ML estimates for real and hypothetical materials (not first-principles results).

Calculations on a cubic SrF2(110)/orthorhombic ScAlN2(100) [wurtzite (11-20)] stack with ML-r2SCAN+rVV10 yield a shortest interfacial contact distance of 1.86 angstrom.
With ML-r²SCAN, we obtain for BiSr2F (space group P4/nmm) a modulus of hydrostatic compression of 41 GPa.